amorphous Ti66Fe34 oxide
functional: ML-r2SCAN+rVV10
remark: a learned potential made the glass
formation energy: -2.95 eV/atom

cobalt-niobium-titanium amorphous alloy (74 at.% Co, 13 at.% Nb and 13 at.% Ti)
functional: ML-r2SCAN
remark: a learned potential made the glass
formation energy: 0.01 eV/atom

a-Ge₃₂.₄Al₈.₁O₂₄.₄N₃₅.₁
functional: ML-r2SCAN+rVV10
remark: a learned potential made the glass
formation energy: -1.07 eV/atom

a-Al₁₆.₆Si₁₄.₄Ge₅.₁O₆₃.₉
functional: ML-r2SCAN+rVV10
remark: a learned potential made the glass
formation energy: -2.85 eV/atom

amorphous arsenic-tellurium-sulfur (26 at.% As, 60 at.% Te and 14 at.% S)
functional: ML-r2SCAN+rVV10
remark: a learned potential made the glass
formation energy: 0.09 eV/atom

amorphous germanium-antimony-selenium (19 at.% Ge, 16 at.% Sb and 65 at.% Se)
functional: ML-r2SCAN+rVV10
remark: a learned potential made the glass
formation energy: -0.19 eV/atom

amorphous Nb26P10Se64
functional: ML-r2SCAN+rVV10
remark: a learned potential made the glass
formation energy: -0.58 eV/atom

amorphous indium-gallium-selenium (33 at.% In, 14 at.% Ga and 53 at.% Se)
functional: ML-r2SCAN+rVV10
remark: a learned potential made the glass
formation energy: -0.56 eV/atom

a-Zn₄₃.₈₆Ga₃.₃₇W₀.₉₆O₅₁.₈₁
functional: ML-r2SCAN+rVV10
remark: a learned potential made the glass
formation energy: -1.60 eV/atom

a-B₀.₁₂₈C₀.₈₇₂:H (6 at.% H, mass density 3.199 g cm⁻³)
functional: ML-r2SCAN+rVV10
remark: a learned potential made the glass
formation energy: 0.57 eV/atom

amorphous Sb59Nb8Se24Te9
functional: ML-r2SCAN+rVV10
remark: a learned potential made the glass
formation energy: -0.09 eV/atom

amorphous C43Mg26La16Ti15 oxide
functional: ML-r2SCAN+rVV10
remark: a learned potential made the glass
formation energy: -2.89 eV/atom

a-Al₂₂P₁₂.₉O₆₅.₂
functional: ML-r2SCAN+rVV10
remark: a learned potential made the glass
formation energy: -2.90 eV/atom

iron-tantalum-niobium amorphous alloy (71 at.% Fe, 25 at.% Ta and 4 at.% Nb)
functional: ML-r2SCAN
remark: a learned potential made the glass
formation energy: 0.14 eV/atom

amorphous Zr87Pb13 oxide
functional: ML-r2SCAN+rVV10
remark: a learned potential made the glass
formation energy: -3.45 eV/atom

amorphous germanium-silicon-tellurium (52 at.% Ge, 22 at.% Si and 26 at.% Te)
functional: ML-r2SCAN+rVV10
remark: a learned potential made the glass
formation energy: 0.13 eV/atom

a-Al₂₇.₂La₁₀.₆Ta₁.₆O₆₀.₆
functional: ML-r2SCAN+rVV10
remark: a learned potential made the glass
formation energy: -3.39 eV/atom

amorphous indium-selenium (46 at.% In and 54 at.% Se)
functional: ML-r2SCAN+rVV10
remark: a learned potential made the glass
formation energy: -0.56 eV/atom

a-Si₁₉.₄Ta₉Ca₅O₆₆.₅
functional: ML-r2SCAN+rVV10
remark: a learned potential made the glass
formation energy: -3.04 eV/atom

a-Hf₂₄.₇Al₉.₁Ti₁O₆₅.₂
functional: ML-r2SCAN+rVV10
remark: a learned potential made the glass
formation energy: -3.60 eV/atom

a-B₃₁.₇Hf₄.₂Si₂.₇O₆₁.₄
functional: ML-r2SCAN+rVV10
remark: a learned potential made the glass
formation energy: -2.72 eV/atom

silver-titanium-germanium amorphous alloy (57 at.% Ag, 17 at.% Ti and 26 at.% Ge)
functional: ML-r2SCAN+rVV10
remark: a learned potential made the glass
formation energy: 0.10 eV/atom

a-Zr₂₅.₁La₈.₅Ba₁.₈O₆₄.₇
functional: ML-r2SCAN+rVV10
remark: a learned potential made the glass
formation energy: -3.70 eV/atom

amorphous germanium-antimony-selenium (11 at.% Ge, 7 at.% Sb and 82 at.% Se)
functional: ML-r2SCAN+rVV10
remark: a learned potential made the glass
formation energy: -0.05 eV/atom